Predictions of a model fitted to DFT:

Q: What does ML-r2SCAN+U+rVV10 give for CuBeH4 (space group P2/m)?
A: The predicted band gap is 1.79 eV.

Q: What does ML-r2SCAN+rVV10 give for MoNO2F5 (space group P1)?
A: The predicted band gap is 3.11 eV.

Q: What does ML-PBEsol give for Cu5Ni7Pd11Au2 (space group P-3m1)?
A: The predicted band gap is 0.00 eV.

Task: estimate the ML-r2SCAN+U result for Sr2BiCoO5 (space group P21/m).
Answer: predicted band gap 1.39 eV

Q: What does ML-r2SCAN+rVV10 give for Sc2TeSe2 (space group C2)?
A: The predicted band gap is 0.71 eV.

Task: estimate the ML-r²SCAN result for YbLu12Rh17O45 (space group P63/mmc).
Answer: predicted band gap 0.28 eV

Task: estimate the ML-r2SCAN+rVV10 result for Y4Sb2PSe (space group P2/m).
Answer: predicted band gap 0.00 eV

Q: What does ML-r²SCAN give for Pt2NbGa (space group Pmma)?
A: The predicted band gap is 0.00 eV.

Task: estimate the ML-r²SCAN result for Ta4Pd3Ge2 (space group P-62m).
Answer: predicted band gap 0.00 eV

Q: What does ML-r²SCAN give for Hf3Os2Sb2 (space group I4/mmm)?
A: The predicted band gap is 0.00 eV.

Task: estimate the ML-r²SCAN result for BeGa2Ti2O8 (space group I41/acd).
Answer: predicted band gap 3.19 eV

Q: What does ML-r²SCAN give for CaPtZn3 (space group Cmcm)?
A: The predicted band gap is 0.00 eV.

Q: What does ML-r2SCAN+U give for K4Ca2Mg4Mn2Si5O24 (space group Cm)?
A: The predicted band gap is 0.54 eV.

Task: estimate the ML-r²SCAN result for K3Na2Ag3Ge8O12 (space group I-42d).
Answer: predicted band gap 1.41 eV

Task: estimate the ML-r²SCAN result for NdRu3B2 (space group P6/mmm) (remark: 4f levels left out).
Answer: predicted band gap 0.00 eV

Q: What does ML-LDA give for YB (space group P63/mmc)?
A: The predicted band gap is 0.00 eV.